Neural-network predictions for real and hypothetical materials.

The (100) surface of Na2Sc2NpS6 (C2/m) was studied in ML-r2SCAN, where its ionization potential equals 4.6 eV.

Within ML-r2SCAN, a (10-11)-oriented surface of zinc gallate (#166) is found to have an ionization potential of 6.4 eV.